# Output of a DFT surrogate for possibly hypothetical materials (not calculations)

| compound | functional | remark | E-modulus [GPa] |
|---|---|---|---|
| amorphous Ta63Ti22Ni15 (at.%) | ML-DFT-r2SCAN | a learned potential made the glass; the modulus is about 15% above a fully relaxed glass's | 122 |
| amorphous C44Si36H20 (mass density 2.293 g cm⁻³) | ML-r2SCAN+rVV10 | a learned potential made the glass | 186 |
| amorphous (ZrO2)0.773(Al2O3)0.091(Y2O3)0.045(HfO2)0.091 | ML-r2SCAN+rVV10 | a learned potential made the glass | 141 |
| amorphous (ZnO)0.688(ZrO2)0.237(La2O3)0.075 | ML-r2SCAN+rVV10 | a learned potential made the glass | 95 |